Surrogate-model predictions for real and hypothetical materials (not first-principles results):

[ML-hybrid DFT (HSE06)] glassy As24Te11Se29S36 (at.%) (remark: a learned potential made the glass): predicted gap without tail states = 2.1 eV
[ML-DFT (r2SCAN)] (211)-oriented cubic Hf4Co25 surface in I-43m, No. 217: surface energy = 2.5 J/m²
[ML-r²SCAN with HSE06's shift] glassy Bi2O3–MgO (62.6 mol% Bi2O3, 37.4 mol% MgO) (remark: a learned potential made the glass; this method failed a lab check): predicted Tauc gap = 3.1 eV
[ML-HSE06 + SOC] junction between In0.375Ga0.625As and In0.9375Al0.0625As0.75P0.25 grown on GaAs(001) (remark: this method failed a lab check): electron barrier from the first layer into the second = -0.1 eV
[ML-r²SCAN with hybrid band edges] GaN channel with an amorphous Y0.9Tm0.1O1.5 dielectric (remark: a learned potential made the glass; this method failed a lab check; 4f levels left out): electron barrier = 1.3 eV
[ML-DFT (r2SCAN)] rhombohedral Am3FeBiO8 in R3m, No. 160: formation energy = -2.5 eV per atom
[ML-DFT (r2SCAN)] tetragonal Na2InMgS4 in I-4, No. 82: mean lattice thermal conductivity with one isotope of each element at 300 K by the Boltzmann equation in r2SCAN = 1.7 W/(m K)
[ML-DFT (r2SCAN)] crystalline NiRu on an amorphous ZrO2 substrate (remark: a learned potential made the glass): unrelaxed work of separation = 1.7 J/m²
[ML-DFT (r2SCAN)] monoclinic Na3Ta8Bi4O31 in Pm, No. 6: predicted band gap = 0.0 eV
[ML-r²SCAN+rVV10] Ru(0001) on S-ended Ti2SC(0001) (211 MAX structure) (remark: this method failed a lab check): work of separation = 2.7 J/m²
[ML-r²SCAN+rVV10] film of cubic ScAs(100) on cubic Mg3NF3(100) (remark: this method failed a lab check): work of separation = 1.0 J/m²
[ML-DFT (r2SCAN)] rhombohedral Ti5Ga8Cu6Au in R3m, No. 160: predicted band gap = 0.0 eV
[ML-DFT (r2SCAN)] (001)-oriented monoclinic Y2ZnSi2 surface in C2/m, No. 12: work function = 3.7 eV
[ML-DFT (r2SCAN)] Cr2SnS4 in Fd-3m: shear modulus = 13 GPa
[ML-HSE06 + SOC] junction between In0.25Al0.4375Ga0.3125N and GaN grown on AlN(0001) (remark: this method failed a lab check): hole barrier from the first layer into the second = 0.0 eV
[ML-DFT (r2SCAN)] orthorhombic CaYPTe in Pmmn, No. 59, V_Te^{0} center, Te-rich: formation energy = 3.9 eV